{"formula": "Ti(Ru) alloy at 550 K", "xc": "ML-r2SCAN", "free energy of segregation to grain boundaries [eV]": -0.54}
{"formula": "Pd(Ca) alloy at 450 K", "xc": "ML-r2SCAN", "free energy of segregation to grain boundaries [eV]": -0.63}
{"formula": "Ca dissolved in Co (hcp) at 850 K", "xc": "ML-r2SCAN", "free energy of segregation to grain boundaries [eV]": -1.34}
{"formula": "As in Co at 400 K", "xc": "ML-r2SCAN", "free energy of segregation to grain boundaries [eV]": -0.61}